Properties predicted by machine learning for known or invented materials (not calculations).

- amorphous Sr$_{0.73}$B$_{0.23}$Ga$_{0.04}$O$_{0.62}$N$_{0.35}$: ML-r2SCAN+rVV10 (remark: a learned potential made the glass) E 49.1 GPa
- amorphous (In$_2$O$_3$)$_{0.282}$(ZnO)$_{0.449}$(SnO$_2$)$_{0.269}$: ML-r2SCAN+rVV10 (remark: a learned potential made the glass) E 109 GPa
- amorphous (ZrO$_2$)$_{0.592}$(Y$_2$O$_3$)$_{0.211}$(La$_2$O$_3$)$_{0.197}$: ML-r2SCAN+rVV10 (remark: a learned potential made the glass) E 111 GPa
- amorphous Si89Zr11 oxynitride with 92% N: ML-r2SCAN+rVV10 (remark: a learned potential made the glass) E 226 GPa
- amorphous Al$_{81}$N$_{19}$ (density 2.393 g/cm³): ML-r2SCAN+rVV10 (remark: a learned potential made the glass) E 127 GPa
- amorphous Al$_{0.39}$Hf$_{0.33}$Zr$_{0.28}$O$_{0.62}$N$_{0.79}$: ML-r2SCAN+rVV10 (remark: a learned potential made the glass) E 162 GPa
- amorphous (SiO$_2$)$_{0.795}$(B$_2$O$_3$)$_{0.108}$(Al$_2$O$_3$)$_{0.096}$: ML-r2SCAN+rVV10 (remark: a learned potential made the glass) E 61 GPa
- amorphous (ZrO$_2$)$_{0.78}$(La$_2$O$_3$)$_{0.22}$: ML-r2SCAN+rVV10 (remark: a learned potential made the glass) E 112 GPa
- amorphous Ti$_7$Te$_{65}$S$_{28}$: ML-r2SCAN+rVV10 (remark: a learned potential made the glass) E 20.0 GPa
- amorphous B67P33 oxynitride with 23% N: ML-r2SCAN+rVV10 (remark: a learned potential made the glass) E 61 GPa
- amorphous B$_{0.35}$Sr$_{0.35}$Si$_{0.2}$Ba$_{0.1}$O$_{0.776}$N$_{0.4}$: ML-r2SCAN+rVV10 (remark: a learned potential made the glass) E 57 GPa
- Fe$_{81}$Al$_8$B$_{11}$ glass: ML-r²SCAN (remark: a learned potential made the glass; the modulus is about 15% above a fully relaxed glass's) E 152 GPa
- amorphous In$_{15}$Ge$_{25}$Se$_{52}$S$_8$: ML-r2SCAN+rVV10 (remark: a learned potential made the glass) E 26.8 GPa
- amorphous Zn$_{52}$Se$_{48}$: ML-r2SCAN+rVV10 (remark: a learned potential made the glass) E 44.1 GPa
- amorphous Ge$_{27}$Te$_{63}$Se$_{10}$: ML-r2SCAN+rVV10 (remark: a learned potential made the glass) E 19.8 GPa
- amorphous (SnO$_2$)$_{0.815}$(SiO$_2$)$_{0.127}$(Al$_2$O$_3$)$_{0.058}$: ML-r2SCAN+rVV10 (remark: a learned potential made the glass) E 121 GPa